Surrogate-model predictions

* alpha-Al2O3 in R-3c, first-neighbour pair formed by a vacancy on the Al sublattice and the Mn_Al substitutional defect: estimated HSE06 (remark: shallow levels aren't counted) +2/+1 level relative to the VBM 0.55 eV
* hafnon, HfSiO4, P occupying one Si site as a nearest neighbour of B substituting for Hf: ML-estimated HSE06 neutral-state association energy 6.5 eV
* wurtzite GaN, single N interstitial next to an interstitial Ni atom: ML-estimated HSE06 (remark: shallow levels aren't counted) thermodynamic charge transition level (+1/0) from the valence band 1.94 eV
* low quartz (SiO2), nearest-neighbour pair of Br substituting for O and substitutional P on the Si site: estimated HSE06 fixed-charge binding energy for Br_O(+1) + P_Si(+1) → Br_O–P_Si(+2) -1.15 eV
* litharge-type SnO, F on O's site next to interstitial Be: surrogate HSE06 fixed-charge binding energy for F_O(+1) + Be_i(+2) + 2 e⁻ → F_O–Be_i(+1) -0.27 eV
* monoclinic HfO2 in P21/c, Ca-on-Hf substitution next to the Mn_i defect: ML-estimated HSE06 binding energy, neutral complex from neutral partners 5.23 eV
* bixbyite Y2O3, interstitially diffusing Mg with charge 0: surrogate r2SCAN hopping barrier for long-range diffusion 1.07 eV
* β-Ga2O3, Fe on Ga's site next to Si on Ga's site: ML-HSE06 binding energy with the Fermi level at the conduction band's bottom 0.47 eV